# Learned estimates of DFT results for possibly hypothetical materials (not first-principles results)

Compound & Space group & Theory & Modulus of elasticity in shear [GPa] \\
\hline
cubic NbAg$_3$S$_4$ & P$\bar{4}$3m & ML-r²SCAN & 11 \\
tetragonal Pd$_2$YGeSi & I4mm & ML-r²SCAN & 51 \\
monoclinic V$_6$CoO$_{11}$ & Cc & ML-r2SCAN+U & 79 \\
trigonal Rh$_3$Os$_3$Fe$_4$ & P$\bar{3}$m1 & ML-r²SCAN & 123 \\